Estimates for ideal, clean interfaces

When a film of NdSF(001) on zinc diarsenide (100) is calculated with ML-r2SCAN+rVV10, the separation work is 0.55 J m⁻². We ran ML-r2SCAN+rVV10 on a film of sodium(110) on cobalt distannide (100) and found that its separation work is 1.3 J m⁻². We ran ML-r2SCAN+rVV10 on a film of ruthenium dioxide (110) on Na₂PtO₂(001) (remark: this method failed a lab check: work of separation) and found that its separation work is 1.08 J m⁻². When a film of rhodium(111) on rhombohedral lanthanum aluminate (0001) is calculated with ML-r2SCAN+rVV10 (remark: this method failed a lab check: work of separation), the separation work is 1.15 J m⁻². We ran ML-r2SCAN+rVV10 on a film of iridium oxide (100) on PdHg(111) and found that its separation work is 1.73 J m⁻². We ran ML-r2SCAN+rVV10 on Fd-3m ZrMo2(110) on P42/mnm RuO2(100) and found that its separation work is 5.74 J m⁻². When a film of ScPd₃(100) on Ti₂GaC(0001) is calculated with ML-r2SCAN+rVV10, the separation work is 4.61 J m⁻². When a film of MgAu(110) on praseodymium dihydride (110) is calculated with ML-r2SCAN+rVV10, the separation work is 1.3 J m⁻².